Output of a DFT surrogate for known or invented materials (not simulated directly)

With ML-r²SCAN+rVV10 with HSE06 band edges, we obtain for tetragonal HfGeO₄(001) covered by cubic CdTe(110) a valence band discontinuity ΔE_v (positive if higher in the film) of 3.38 eV.

With ML-r²SCAN+rVV10 with HSE06 band edges, we obtain for monoclinic ScNbO₄(010) covered by tetragonal AgAlS₂(101) a valence band discontinuity ΔE_v (positive if higher in the film) of 2.61 eV.